Within ML-r²SCAN, monoclinic BeP2 (#14) (at 300 kelvin) is found to have a 100 × τ_4ph⁻¹/τ_total⁻¹ for heat-carrying modes of 3.71. monoclinic Al(SO3)F (#14) (at 300 kelvin) was studied in ML-r²SCAN, where its 100 × τ_4ph⁻¹/τ_total⁻¹ for heat-carrying modes equals 7.4.